Learned estimates of DFT results for real and hypothetical materials.

Ni29Lu2O32 (R-3m); ML-r²SCAN+U; energy advantage of parallel spin alignment over the best alternative arrangement: -112 meV per magnetic atom
Fe2GaCrO6 (R3); ML-r²SCAN+U; energy advantage of parallel spin alignment over the best alternative arrangement: -117 meV per magnetic atom